{"formula": "Lu3BS6", "sg": "Ibca", "case": "(111) surface, from the bulk band edges", "xc": "ML-HSE06 hybrid DFT", "ionization potential (IP) [eV]": 6.52}
{"formula": "(201) F4Pd surface", "sg": "P2/c", "case": "from the bulk band edges", "xc": "ML-HSE06 hybrid DFT", "ionization potential (IP) [eV]": 10.90}
{"formula": "(0001) NZP-type CaHf4O24P6 surface", "case": "from the bulk band edges", "xc": "ML-r2SCAN meta-GGA", "ionization potential (IP) [eV]": 8.17}
{"formula": "(106) Al2Ba2Se5 surface", "sg": "Pbca", "case": "from the bulk band edges", "xc": "ML-HSE06 hybrid DFT", "ionization potential (IP) [eV]": 5.62}
{"formula": "(010) N6Si2Sr5 surface", "sg": "C2/m", "case": "from the bulk band edges", "xc": "ML-HSE06 hybrid DFT", "ionization potential (IP) [eV]": 2.31}
{"formula": "(001) BrCuLaNb2O7 surface", "sg": "P4/mmm", "case": "from the bulk band edges", "xc": "ML-r2SCAN meta-GGA", "ionization potential (IP) [eV]": 6.97}
{"formula": "(11-23) Al3Li3MgMnO8 surface", "sg": "R-3m", "case": "from the bulk band edges", "xc": "ML-HSE06 hybrid DFT", "ionization potential (IP) [eV]": 4.43}
{"formula": "(001) GeMg3O5 surface", "sg": "P4/nmm", "case": "from the bulk band edges", "xc": "ML-HSE06 hybrid DFT", "ionization potential (IP) [eV]": 7.29}
{"formula": "ScMnGaO5", "sg": "Pbam", "case": "(100) surface, from the bulk band edges", "xc": "ML-r²SCAN+U", "ionization potential (IP) [eV]": 6.87}
{"formula": "(11-1) CuNbO3 surface", "sg": "C2/m", "case": "from the bulk band edges", "xc": "ML-HSE06 hybrid DFT", "ionization potential (IP) [eV]": 6.86}
{"formula": "(130) ordered Rb0.5Li0.5Br surface", "sg": "Cmcm", "case": "from the bulk band edges", "xc": "ML-HSE06 hybrid DFT", "ionization potential (IP) [eV]": 6.68}
{"formula": "(11-1) BiNbO4 surface", "sg": "C2/c", "case": "from the bulk band edges", "xc": "ML-r2SCAN meta-GGA", "ionization potential (IP) [eV]": 5.66}
{"formula": "(31-1) F8Sn2W surface", "sg": "C2/m", "case": "from the bulk band edges", "xc": "ML-r²SCAN+U", "ionization potential (IP) [eV]": 6.37}
{"formula": "(110) CaCuF4 surface", "sg": "Cmc21", "case": "from the bulk band edges", "xc": "ML-HSE06 hybrid DFT", "ionization potential (IP) [eV]": 7.85}
{"formula": "(130) Sb2Sr2Zn surface", "sg": "Ibam", "case": "from the bulk band edges", "xc": "ML-r²SCAN+rVV10", "ionization potential (IP) [eV]": 3.17}
{"formula": "(001) O4RbRe surface", "sg": "I41/a", "case": "from the bulk band edges", "xc": "ML-r2SCAN meta-GGA", "ionization potential (IP) [eV]": 7.92}
{"formula": "(100) GaS4ScZn surface", "sg": "I-4", "case": "from the bulk band edges", "xc": "ML-r2SCAN meta-GGA", "ionization potential (IP) [eV]": 7.13}
{"formula": "AlSbO4", "sg": "P3121", "case": "(01-12) surface, from the bulk band edges", "xc": "ML-r2SCAN meta-GGA", "ionization potential (IP) [eV]": 8.22}
{"formula": "I2H10CdCl4N2", "sg": "P21/c", "case": "(001) surface, from the bulk band edges", "xc": "ML-HSE06 hybrid DFT", "ionization potential (IP) [eV]": 7.18}
{"formula": "(010) IrP2 surface", "sg": "P21/c", "case": "from the bulk band edges", "xc": "ML-r2SCAN meta-GGA", "ionization potential (IP) [eV]": 5.88}
{"formula": "(110) CaCoLaO4 surface", "sg": "I4mm", "case": "from the bulk band edges", "xc": "ML-HSE06 hybrid DFT", "ionization potential (IP) [eV]": 6.62}
{"formula": "SnSe2", "sg": "Ibam", "case": "(011) surface, from the bulk band edges", "xc": "ML-HSE06 hybrid DFT", "ionization potential (IP) [eV]": 6.49}
{"formula": "(010) Mg4NPS surface", "sg": "Cmcm", "case": "from the bulk band edges", "xc": "ML-r2SCAN meta-GGA", "ionization potential (IP) [eV]": 4.44}
{"formula": "GaScN2", "sg": "P-4m2", "case": "(001) surface, from the bulk band edges", "xc": "ML-HSE06 hybrid DFT", "ionization potential (IP) [eV]": 4.82}
{"formula": "(10-11) Bi2Pb3Se6 surface", "sg": "R-3m", "case": "from the bulk band edges", "xc": "ML-r²SCAN+rVV10", "ionization potential (IP) [eV]": 5.01}
{"formula": "K8Rb8SrHg7O16", "sg": "P-1", "case": "(20-3) surface, from the bulk band edges", "xc": "ML-r2SCAN meta-GGA", "ionization potential (IP) [eV]": 3.26}
{"formula": "(10-10) Ag2Br5Rh surface", "sg": "P-62m", "case": "from the bulk band edges", "xc": "ML-r2SCAN meta-GGA", "ionization potential (IP) [eV]": 6.26}
{"formula": "(101) BaS2SeZr surface", "sg": "Pnma", "case": "from the bulk band edges", "xc": "ML-r²SCAN+rVV10", "ionization potential (IP) [eV]": 5.68}
{"formula": "(11-20) Ba3CaIrO6 surface", "sg": "R-3c", "case": "from the bulk band edges", "xc": "ML-r2SCAN meta-GGA", "ionization potential (IP) [eV]": 2.14}
{"formula": "(031) AlHgIO6 surface", "sg": "Pmmm", "case": "from the bulk band edges", "xc": "ML-r2SCAN meta-GGA", "ionization potential (IP) [eV]": 7.61}
{"formula": "(010) Cd3S2Te surface", "sg": "Fdd2", "case": "from the bulk band edges", "xc": "ML-r²SCAN+rVV10", "ionization potential (IP) [eV]": 5.93}
{"formula": "Nd2WO6", "sg": "P212121", "case": "(001) surface, from the bulk band edges", "xc": "ML-HSE06 hybrid DFT", "remark": "4f levels left out", "ionization potential (IP) [eV]": 7.52}